Learned estimates of DFT results for possibly hypothetical materials.

We ran ML-r²SCAN on BiInPd2La2 [P-6m2] and found that its CIELAB lightness is 71.3.

When BaGeF4 [P4/nmm] is calculated with ML-r2SCAN+rVV10, the estimated min. direct gap is 4.57 eV.